{"formula": "BaGeTeO6", "sg": "#188", "case": "point defect N_O", "xc": "ML-r2SCAN with HSE06 band edges", "remark": "further charges may be stable", "E(0/-) - E_VBM [eV]": 2.95}
{"formula": "amorphous Ba67P21Si12 oxide", "xc": "ML-r2SCAN+rVV10", "remark": "a learned potential made the glass", "density [g/cm³]": 4.89}
{"formula": "SrZr2O5", "sg": "Fddd", "xc": "ML-r²SCAN", "estimated electronic band gap [eV]": 4.08}
{"formula": "P-3m1 PdTe2(0001) on Fd-3m ZnAl2O4(111)", "xc": "ML-r2SCAN+rVV10 with HSE06 band edges", "remark": "this method failed a lab check", "n-type Schottky barrier height [eV]": 3.92}
{"formula": "trimolybdenum silicide/AlGaSb2(001) stack", "xc": "ML-r²SCAN", "energy per unit interface area [J/m2]": 1.48}
{"formula": "C22H24S2", "sg": "#2", "xc": "ML-r2SCAN+rVV10", "me* [mₑ]": 3.9}
{"formula": "TaFeCa2O6", "sg": "#14", "case": "temperature: 300 K", "xc": "ML-r2SCAN+U", "lattice thermal conductivity κl in the absence of isotopic disorder [W m-1 K-1]": 5.1}
{"formula": "Rb2AgNbS4", "sg": "Fddd", "case": "(011) surface", "xc": "ML-r2SCAN+rVV10", "E_surf [J/m2]": 0.24}
{"formula": "Pt3Mg on amorphous HfO2 with 4.5 O/nm² between them", "xc": "ML-r²SCAN", "remark": "a learned potential made the glass; this method failed a lab check", "effective work function (EWF) [eV]": 5.33}
{"formula": "YAgSi", "sg": "P-62m", "xc": "ML-r²SCAN", "estimated electronic band gap [eV]": 0.00}
{"formula": "MnBeO3", "sg": "#161", "case": "point defect Va_O^0, μ_O at the O-rich limit", "xc": "ML-r²SCAN", "E_form [eV]": 3.20}
{"formula": "(10-1)-oriented NiNa2SrF6 surface", "sg": "#14", "case": "from the bulk band edges", "xc": "ML-r2SCAN+U", "ionization potential (IP) [eV]": 6.82}
{"formula": "amorphous Mg31Sb23Te35Se11", "xc": "ML-r2SCAN+rVV10", "remark": "a learned potential made the glass", "formation energy relative to the pure elements [eV/atom]": -0.56}
{"formula": "a-Ga3Ru4Se93", "xc": "ML-r2SCAN+D3", "remark": "a learned potential made the glass", "estimated band gap excluding tail states [eV]": 1.45}
{"formula": "Pt2PdCdO6", "sg": "#65", "case": "temperature: 300 K", "xc": "ML-r²SCAN", "lattice thermal conductivity κl in the absence of isotopic disorder [W m-1 K-1]": 39}
{"formula": "niobium(110)–Sr-terminated strontium zirconate (010) (orthorhombic perovskite type) interface", "xc": "ML-r2SCAN+rVV10", "remark": "this method failed a lab check", "W_sep [J/m2]": 1.25}
{"formula": "Nd2InS", "sg": "Cmcm", "case": "neutral In vacancy, In-rich", "xc": "ML-r2SCAN+rVV10", "E_form [eV]": 2.29}
{"formula": "In0.875Al0.125As–In0.125Al0.75Ga0.125As0.75Sb0.25 heterointerface, coherently strained to (001)-oriented InP", "xc": "ML-HSE06 + SOC", "remark": "this method failed a lab check", "Ec(In0.125Al0.75Ga0.125As0.75Sb0.25) - Ec(In0.875Al0.125As) [eV]": 0.90}
{"formula": "HfRh3/3C-SiC(001) stack", "xc": "ML-r2SCAN with HSE06 band edges", "remark": "this method failed a lab check", "n-type Schottky barrier height [eV]": 0.69}
{"formula": "Sr7HfB6O18", "sg": "#148", "case": "vanadium dopant on a Hf site", "xc": "ML-r2SCAN with HSE06 band edges", "remark": "further charges may be stable", "E(0/-) - E_VBM [eV]": 3.02}
{"formula": "amorphous SiO2/HfO2 with an oxide layer of 75% P and 25% Ho", "xc": "ML-r²SCAN", "remark": "a learned potential made the glass; this method failed a lab check; the HfO2 is largely crystalline", "ΔVT [V]": -0.399}
{"formula": "RbPbCo2Cl8", "sg": "R-3", "xc": "ML-HSE", "estimated electronic band gap [eV]": 0.00}
{"formula": "NaNbO3/SrSnO3 on GdScO3(001)", "xc": "an ML model of a dielectric-dependent hybrid + SOC", "remark": "this method failed a lab check", "Ev(NaNbO3) - Ev(SrSnO3) [eV]": 0.70}
{"formula": "a-Ti0.75Al0.18Nb0.07O1.945", "xc": "ML-r2SCAN with HSE06's shift", "remark": "a learned potential made the glass; this method failed a lab check", "estimated E_Tauc [eV]": 4.06}
{"formula": "NaAlSbH", "sg": "P3m1", "case": "(0001) surface", "xc": "ML-r²SCAN", "E_surf [J/m2]": 0.38}
{"formula": "CaNiGe2O6", "sg": "#148", "xc": "ML-HSE", "ε∞": 3.38}
{"formula": "Ga2Y3Ge2", "sg": "#71", "xc": "ML-r²SCAN", "unscreened plasma frequency [eV]": 3.22}
{"formula": "amorphous Si65P35 oxynitride with 34% N", "xc": "ML-r2SCAN+rVV10", "remark": "a learned potential made the glass", "formation energy relative to the pure elements [eV/atom]": -2.05}
{"formula": "In", "sg": "I4/mmm", "case": "dilute Co solute", "xc": "ML-r²SCAN", "heat of solution with respect to the pure elemental solute [eV]": 1.48}
{"formula": "In3Tl2Rh5Nb5Li5", "sg": "#160", "xc": "ML-r2SCAN+rVV10", "E_form [eV/atom]": -0.37}
{"formula": "a-Ta0.73Hf0.12Ge0.08Si0.07O2.365", "xc": "ML-r2SCAN+rVV10", "remark": "a learned potential made the glass", "tensile modulus [GPa]": 91}
{"formula": "amorphous Sb73Al27 oxide", "xc": "ML-r²SCAN", "remark": "a learned potential made the glass", "ε(0)": 12.8}